Output of a DFT surrogate for known or invented materials (not first-principles results).

BaCaSi (Pnma), interstitial H
functional: an ML model of the study of a defect (r2SCAN, against HSE06's band edges)
remark: further charges may be stable
defect formation energy for a midgap Fermi level, minimized over the allowed atomic chemical potentials: 0.41 eV

Cd4TeSe3 (Pmm2), Br on Te's site
functional: an ML model of the study of a defect (r2SCAN+rVV10, against HSE06's band edges, with one trapped carrier's self-interaction removed)
remark: further charges may be stable
defect formation energy for a midgap Fermi level, minimized over the allowed atomic chemical potentials: -0.22 eV